Ta3V2Pt15 in No. 146 by ML-r2SCAN, quasi-harmonic to first order → mean linear thermal expansion at 300 K by r2SCAN 8.0 10⁻⁶/K
Ti3TeO8 in No. 115, neutral Ti vacancy (V_{Ti}), Ti-rich regime by ML-r2SCAN meta-GGA → defect formation energy 11.43 eV
cubic TlBr(100)/orthorhombic CaSO4(001) heterointerface by ML-r2SCAN+rVV10 with HSE06 band edges → valence offset (film less substrate) 3.29 eV
P21/c MoO2(10-1) on P4/nmm NaMgAs(001) by ML-r2SCAN+rVV10 with HSE06 band edges (remark: this method failed a lab check) → electron barrier 1.73 eV
film of hexagonal TiB2(10-11) on orthorhombic YFeO3(110) by ML-r2SCAN+rVV10 (remark: this method failed a lab check) → work of separation 2.20 J/m²
Li2MgSiS4 in Pmn21, (010) surface, from the bulk band edges by ML-HSE06 hybrid DFT → ionization energy 6.66 eV
La2Pd12O7 in No. 174, neutral O vacancy (V_{O}), O-rich regime by ML-r2SCAN meta-GGA → defect formation energy 1.85 eV
dibismuth tetroxide in No. 60 by ML-r2SCAN meta-GGA → energy of formation -1.06 eV/atom
Zn10Cu4NiPd(112) slab in No. 139 by ML-r2SCAN meta-GGA → work function 4.43 eV
lithium niobite in No. 160, H interstitial (H_{i}) by ML-HSE06 hybrid DFT (remark: further charges may be stable) → transition level above valence band (0/-1) 1.94 eV
rubidium hexaiodotellurate(IV) in No. 187, I vacancy (V_{I}) by ML-r2SCAN+rVV10 with HSE06 band edges (remark: further charges may be stable) → transition level above valence band (0/-1) 1.42 eV
CsVB2O6(100) slab in No. 36, from the bulk band edges by ML-HSE06 hybrid DFT → ionization energy 8.18 eV
amorphous SiO2/HfO2 stack with an oxide layer whose cations are 75% beryllium and 25% indium by ML-r2SCAN meta-GGA (remark: a learned potential made the glass; this method failed a lab check; the HfO2 is largely crystalline) → threshold shift 0.057 V
In7SiSn7GeSe11 in No. 4 by ML-r2SCAN+rVV10 → mean lattice thermal conductivity with one isotope of each element at 300 K by the Boltzmann equation in r2SCAN 1.04 W/(m K)
Cu3GaS4 in Pmn21 by ML-r2SCAN meta-GGA → plasma frequency 2.93 eV
Li12Ca21Re2O21 in No. 227 by ML-r2SCAN+U and HSE06 → electronic permittivity 4.41